| formula | space group | case | method | E_vac − EF [eV] |
|---|---|---|---|---|
| Li2CuGa4 | P4/mmm | (110)-oriented surface | ML-r²SCAN | 3.74 |